Predictions of a model fitted to DFT for real and hypothetical materials.

1. (10-1) Pb2CoSrO6 surface (C2/m, No. 12), from the bulk band edges: ML-HSE06 hybrid DFT ionization potential 6.32 eV
2. (110) MgIn2P4 surface (I-42d, No. 122), from the bulk band edges: ML-r²SCAN+rVV10 ionization potential 5.32 eV